Rough figures, taken from calculations and perturbed at random

Q: What does approximate HSE06 give for C on the O site paired with Si on the Hf site in hafnium oxide (space group Pca2₁)?
A: The charge-state transition level (4+/2+) under the CBM is 3.12 eV.

Q: What does approximate HSE06 give for C on the Al site paired with C on the O site in corundum (alumina) (remark: a level of C_Al–C_O may be missing)?
A: The association energy for (C_Al–C_O)[-] formed from C_Al[0] + C_O[-] (positive means attraction) is 5.16 eV.